Estimates, from a fitted model

Table. ML-estimated lattice constant c [Å].
GdAl1.37Si0.63 [I41/amd] 8.76
S3Ir5B2 [P4/mbm] 4.400
Cs2RbMnF6 [I4/mmm] 10.41
LiZnGaF6 [P42/mnm] 7.09
Zr4Co4Si7 [I4/mmm] 6.62
Y0.992La0.008As0.99P0.01O4 [I41/a] 11.55
RbMnGaF6 [P321] 7.01
K2.96Rb0.04ErV2O8 [P-3m1] 7.19
Cs4HgBr6 [P4/mnc] 12.24
Mn2SnC [P63/mmc] 11.57
GeClI4 [P63/m] 11.75
Fe1.77Ni0.96Co0.0135Ru0.2565P [I-4] 4.255
Y2AlRh5C2 [P4/mbm] 3.901